kojonenite (Pd7SnTe2) | ML-r2SCAN meta-GGA | ωp: 4.1 eV
orthorhombic Ca4Ag3Sn (space group Pmm2, orthorhombic) | ML-r2SCAN meta-GGA | ωp: 3.3 eV
Y2Zn3CoSi4 (space group P-4m2) | ML-r2SCAN meta-GGA | ωp: 3.3 eV
rhombohedral BaSrZnGa (space group R3m, rhombohedral) | ML-r2SCAN+rVV10 | ωp: 2.6 eV
orthorhombic Ti3Nb2In3 (space group Immm, orthorhombic) | ML-r2SCAN meta-GGA | ωp: 2.4 eV
orthorhombic SrAgZn10 (space group Pmmm, orthorhombic) | ML-r2SCAN meta-GGA | ωp: 5.6 eV
cubic Sc4Pd7Ge6 (space group Im-3m, cubic) | ML-r2SCAN meta-GGA | ωp: 2.6 eV
cubic ScZrPdAu (space group F-43m, cubic) | ML-r2SCAN meta-GGA | ωp: 5.0 eV